These calculated values have been blurred a little, so none is exact

With approximate HSE06, we obtain for the V$_{O}$-V$_{O}$ associate in ferroelectric orthorhombic hafnium dioxide a binding energy E$_{b}$ (positive means attraction) for (V$_{O}$-V$_{O}$)$^{4+}$ formed from V$_{O}^{2+}$ + V$_{O}^{2+}$ of -0.64 eV.
Calculations on Zr on Y's site next to interstitial O in cubic Y2O3 in Ia-3 with approximate HSE06 yield a binding energy E$_{b}$ (positive means attraction) for (Zr$_{Y}$-O$_{i}$)$^{2+}$ formed from Zr$_{Y}^{+}$ + O$_{i}^{+}$ of 0.06 eV.
With approximate HSE06, we obtain for the V$_{Al}$-Te$_{As}$ associate in zinc blende aluminium arsenide in F-43m (remark: v_Al can rearrange into a lower defect) a binding energy E$_{b}$ (positive means attraction) for (Te$_{As}$-V$_{Al}$)$^{-}$ formed from Te$_{As}^{+}$ + V$_{Al}^{2-}$ of 1.43 eV.
With approximate HSE06, we obtain for the Ga$_{Al}$-C$_{O}$ associate in alpha-aluminium oxide (remark: C_O–Ga_Al(+6) may not be converged; C_O(+6) may not be converged) a binding energy E$_{b}$ (positive means attraction) for p-type limit, E$_{F}$ = E$_{v}$ of 0 eV.
With approximate HSE06, we obtain for the H$_{i}$-S$_{C}$ associate in cubic carbon in Fd-3m a binding energy E$_{b}$ (positive means attraction) for (S$_{C}$-H$_{i}$)$^{-}$ formed from S$_{C}^{0}$ + H$_{i}^{-}$ of 1.65 eV.
With approximate HSE06, we obtain for the O$_{N}$-Ge$_{Ga}$ associate in wurtzite gallium(III) nitride a binding energy E$_{b}$ (positive means attraction) for (Ge$_{Ga}$-O$_{N}$)$^{0}$ formed from Ge$_{Ga}^{+}$ + O$_{N}^{+}$ + 2 e⁻ of 0.54 eV.
Calculations on O on N's site next to Y on Al's site in wurtzite AlN in P63mc with approximate HSE06 yield a binding energy E$_{b}$ (positive means attraction) for p-type limit, E$_{F}$ = E$_{v}$ of 0.71 eV.
Calculations on the Si$_{Zn}$-In$_{Zn}$ associate in B4 zinc(II) oxide with approximate HSE06 yield a binding energy E$_{b}$ (positive means attraction) for (In$_{Zn}$-Si$_{Zn}$)$^{3+}$ formed from In$_{Zn}^{+}$ + Si$_{Zn}^{2+}$ of -0.82 eV.
With approximate HSE06, we obtain for the V$_{P}$-Si$_{Ga}$ associate in cubic gallium(III) phosphide (remark: Si_Ga–v_P can rearrange into a lower defect; v_P can rearrange into a lower defect) a binding energy E$_{b}$ (positive means attraction) for (Si$_{Ga}$-V$_{P}$)$^{0}$ formed from Si$_{Ga}^{+}$ + V$_{P}^{-}$ of 0.48 eV.
Calculations on the C$_{i}$-S$_{Si}$ associate in diamond cubic elemental silicon with approximate HSE06 (remark: S_Si–C_i(0) can rearrange into a lower defect; S_Si–C_i(0) has rearranged away from the named sites; S_Si–C_i can rearrange into a lower defect) yield a binding energy E$_{b}$ (positive means attraction) for neutral pair from neutral constituents of 2.7 eV.
With approximate HSE06, we obtain for O on Se's site next to P on Se's site in 2H-WSe2 in P63/mmc a binding energy E$_{b}$ (positive means attraction) for E$_{F}$ = E$_{v}$ + E$_{g}$/2 of -0.34 eV.
With approximate HSE06, we obtain for Be on B's site next to Si on B's site in cubic BAs in F-43m a binding energy E$_{b}$ (positive means attraction) for neutral pair from neutral constituents of 2.38 eV.
Calculations on the N$_{i}$-C$_{i}$ associate in 4H-carborundum in P6$_{3}$mc with approximate HSE06 (remark: N_i can rearrange into a lower defect) yield a binding energy E$_{b}$ (positive means attraction) for neutral pair from neutral constituents of 3.02 eV.
With approximate HSE06, we obtain for Hf on Zr's site next to interstitial F in monoclinic ZrO2 in P21/c (remark: Hf_Zr–F_i(+1) can rearrange into a lower defect; Hf_Zr–F_i can rearrange into a lower defect; F_i(+1) can rearrange into a lower defect; F_i can rearrange into a lower defect) a binding energy E$_{b}$ (positive means attraction) for (Hf$_{Zr}$-F$_{i}$)$^{+}$ formed from Hf$_{Zr}^{0}$ + F$_{i}^{+}$ of -0.08 eV.
Calculations on B on Si's site next to interstitial H in zinc-blende SiGe in F-43m (an ordered alloy) with approximate HSE06 (remark: B_Si–H_i(0) can rearrange into a lower defect; B_Si(-1) can rearrange into a lower defect) yield a binding energy E$_{b}$ (positive means attraction) for E$_{F}$ = E$_{v}$ + E$_{g}$/2 of 0.65 eV.
Calculations on Mg on Si's site next to interstitial Cu in α-quartz SiO2 in P3221 with approximate HSE06 (remark: the host may rearrange around Mg_Si–Cu_i(-3); Mg_Si–Cu_i(-3) may not be converged; Mg_Si–Cu_i can rearrange into a lower defect; the host may rearrange around Cu_i(-1)) yield a binding energy E$_{b}$ (positive means attraction) for (Mg$_{Si}$-Cu$_{i}$)$^{3-}$ formed from Mg$_{Si}^{2-}$ + Cu$_{i}^{-}$ of -0.3 eV.
Calculations on the N$_{O}$-La$_{Zr}$ associate in zircon (ZrSiO$_{4}$) with approximate HSE06 (remark: La_Zr–N_O(+5) may not be converged; the host may rearrange around La_Zr–N_O(+5); N_O(+5) can rearrange into a lower defect; N_O(+5) may not be converged; the host may rearrange around N_O(+5)) yield a binding energy E$_{b}$ (positive means attraction) for (La$_{Zr}$-N$_{O}$)$^{5+}$ formed from La$_{Zr}^{0}$ + N$_{O}^{5+}$ of 1.24 eV.
With approximate HSE06, we obtain for Ca on Ga's site next to Zr on Ga's site in beta-Ga2O3 in C2/m a binding energy E$_{b}$ (positive means attraction) for E$_{F}$ = E$_{v}$ + E$_{g}$/2 of 0.81 eV.
With approximate HSE06, we obtain for the H$_{i}$-Mg$_{B}$ associate in h-boron nitride in P6$_{3}$/mmc a binding energy E$_{b}$ (positive means attraction) for neutral pair from neutral constituents of 5.54 eV.